Estimates from a network trained on simulations for real and hypothetical materials (not first-principles results)

When IrI₃ (2L) is calculated with ML-r2SCAN+rVV10 (remark: this method failed a lab check), the W_sep is 0.25 J/m².
When FeI₂ (2L) is calculated with ML-r2SCAN+rVV10 (remark: this method failed a lab check), the W_sep is 0.22 J/m².
When PtI₂ (2L) is calculated with ML-r2SCAN+rVV10 (remark: this method failed a lab check), the W_sep is 0.31 J/m².
We ran ML-r2SCAN+rVV10 on bilayer V2Te3 (remark: this method failed a lab check) and found that its W_sep is 0.34 J/m².
We ran ML-r2SCAN+rVV10 on bilayer PbBi2S4 (remark: this method failed a lab check) and found that its W_sep is 0.28 J/m².
When SnBr (2L) is calculated with ML-r2SCAN+rVV10 (remark: this method failed a lab check), the W_sep is 0.27 J/m².
When Sb₂Se₃ (2L) is calculated with ML-r2SCAN+rVV10 (remark: this method failed a lab check), the W_sep is 0.30 J/m².
We ran ML-r2SCAN+rVV10 on HfTeS (2L) (remark: this method failed a lab check) and found that its W_sep is 0.28 J/m².